According to ML-DFT (r2SCAN), O6 Pa1 Ra2 Sc1 in Fm-3m, no. 225 has a predicted energy band gap of 3.7 eV. According to ML-DFT (r2SCAN), Ni7 Sb2 Y1 in I4/mmm, no. 139 has a predicted energy band gap of 0.0 eV. According to ML-DFT (r2SCAN), Ni1 Ru1 Sc2 in P4/mmm, no. 123 has a predicted energy band gap of 0.0 eV. At the ML-DFT (r2SCAN) level, Al7 Eu4 La3 in C2/m, no. 12 shows a predicted energy band gap of 0.0 eV. According to ML-DFT (r2SCAN), Mn4 Ni15 Zr1 in P4/mmm, no. 123 has a predicted energy band gap of 0.0 eV. At the ML-r²SCAN+rVV10 level, Hf2 Pd1 Te4 in P-3m1, no. 164 shows a predicted energy band gap of 0.0 eV. At the ML-DFT (r2SCAN) level, Hf2Pd6GeTi in R-3m shows a predicted energy band gap of 0.0 eV. According to ML-r²SCAN+U, Sr2CoTcTe6 in Pnma has a predicted energy band gap of 0.0 eV. At the ML-DFT (r2SCAN) level, Ca1 Cu1 O8 P2 Ra1 in P-1, no. 2 shows a predicted energy band gap of 1.7 eV. According to ML-DFT (r2SCAN), Ir2 Ni1 V1 in P-4, no. 81 has a predicted energy band gap of 0.0 eV. According to ML-DFT (r2SCAN), Ni1 Zn5 Zr6 in Immm, no. 71 has a predicted energy band gap of 0.0 eV. According to ML-DFT (r2SCAN), Ba8 O6 Sn3 Sr4 in I-42d, no. 122 has a predicted energy band gap of 0.3 eV. At the ML-DFT (r2SCAN) level, Ce1 H1 K1 O3 in P2_1/m, no. 11 shows a predicted energy band gap of 2.4 eV. At the ML-DFT (r2SCAN) level, Cd2 Cu1 In1 S4 in Pmn2_1, no. 31 shows a predicted energy band gap of 0.7 eV. According to ML-DFT (r2SCAN), Ir2 O5 Sc1 in P-4n2, no. 118 has a predicted energy band gap of 0.0 eV. According to ML-DFT (r2SCAN), Ag1 Bi1 Ti1 in P3_121, no. 152 has a predicted energy band gap of 0.0 eV. According to ML-r²SCAN+U, Bi4 Cr5 O24 Ti3 in I-43d, no. 220 has a predicted energy band gap of 0.2 eV. According to ML-DFT (r2SCAN), Rh9Ag17Si in P21 has a predicted energy band gap of 0.0 eV. At the ML-r²SCAN+rVV10 level, Te2P4Ru3Rh in F-43m shows a predicted energy band gap of 0.0 eV. According to ML-r²SCAN+rVV10, As2 Ca1 K2 Mg1 in P-1, no. 2 has a predicted energy band gap of 1.5 eV. At the ML-DFT (r2SCAN) level, B3 Cs1 Mg4 N6 in Immm, no. 71 shows a predicted energy band gap of 2.9 eV. At the ML-DFT (r2SCAN) level, Mo1 N1 Sc2 in P4mm, no. 99 shows a predicted energy band gap of 0.0 eV. At the ML-DFT (r2SCAN) level, Ag5Zn in R32 shows a predicted energy band gap of 0.0 eV. At the ML-DFT (r2SCAN) level, Ga4 Ru2 Sc3 in C2/m, no. 12 shows a predicted energy band gap of 0.0 eV.